A fitted model's guesses for possibly hypothetical materials.

- rhombohedral Al4Ir2PtSr (space group R-3m): ML-r2SCAN E_form (SOC) -0.9 eV atom⁻¹
- cubic Zn5(CN2)4(OH)F (space group Fd-3), at T = 300 K: ML-r2SCAN lattice component of thermal conductivity (κl) 1.9 W/(m·K)
- cubic La8Ru (space group Fm-3m): ML-r2SCAN logarithmic volume derivative of the magnetic moment 3.6
- orthorhombic BiSbSe (space group Pbam): ML-r2SCAN Young's modulus 36 GPa